Within ML-r2SCAN+U+rVV10 and HSE06, manganese(II) hexafluoroarsenate (P$\bar{1}$, No. 2) is found to have an optical birefringence of 0.009.
Sr2Al2O5 (P21/c) was studied in ML-r2SCANh, of the electrons alone, at long wavelengths, where its optical birefringence equals 0.023.
Within ML-HSE06, of the electrons alone, at long wavelengths, Hf$_3$Mg$_3$SnCO$_{12}$ (C2/m, No. 12) is found to have an optical birefringence of 0.100.
BaGeV$_2$O$_8$ (P$\bar{3}$, No. 147) was studied in ML-r2SCAN, of the electrons alone, at long wavelengths, where its optical birefringence equals 0.046.
Within ML-r2SCANh, of the electrons alone, at long wavelengths, CrAs$_3$O$_6$ (Cmc2$_1$, No. 36) is found to have an optical birefringence of 0.171.
K$_3$Ba$_2$NpO$_6$ (C2/m, No. 12) was studied in ML-r2SCAN, where its optical birefringence equals 0.094.
K$_4$BaI$_6$ (Cmcm, No. 63) was studied in ML-r2SCAN and r2SCAN+rVV10, where its optical birefringence equals 0.020.
Li$_{10}$MgSeI$_4$Br$_6$ (P$\bar{1}$, No. 2) was studied in ML-HSE06, where its optical birefringence equals 0.015.
Within ML-r2SCAN and r2SCAN+rVV10, SiB$_4$S$_3$ (Cmc2$_1$, No. 36) is found to have an optical birefringence of 0.269.
Within ML-HSE06, Sr$_3$Ir(CN)$_3$ (P6$_3$/m, No. 176) is found to have an optical birefringence of 0.244.
Na$_3$Zn$_3$AlSb$_4$ (C2/c, No. 15) was studied in ML-HSE06, where its optical birefringence equals 0.406.
Within ML-HSE06, zirconium(IV) carbonate (P31c, No. 159) is found to have an optical birefringence of 0.152.
BeGaSiN$_3$ (Cc, No. 9) was studied in ML-HSE06, where its optical birefringence equals 0.042.
Be$_{12}$Si$_8$BAsO$_{24}$ (P$\bar{4}$3m, No. 215) was studied in ML-HSE06, where its optical birefringence equals 0.003.
Nb$_{12}$NiO$_{20}$ (C2, No. 5) was studied in ML-HSE06, where its optical birefringence equals 0.260.
Na$_3$AgCu$_4$O$_8$ (P2/m, No. 10) was studied in ML-r2SCAN+U and HSE06, where its optical birefringence equals 0.985.